Estimates for ideal, clean interfaces

| crystal | theory | remark | work of interfacial separation [J/m^2] |
|---|---|---|---|
| hexagonal CdS(11-20)/AlAs(110) junction | surrogate r²SCAN+rVV10 | - | 0.76 |
| ZrRu(100)/Zr2Se(010) junction | surrogate r²SCAN+rVV10 | - | 4.13 |
| Pt(100)/cubic CdS(100) junction | surrogate r²SCAN+rVV10 | this method failed a lab check: work of separation | 2.59 |
| Cu3Au(110)/SrMoO4(001) junction | surrogate r²SCAN+rVV10 | this method failed a lab check: work of separation | 0.89 |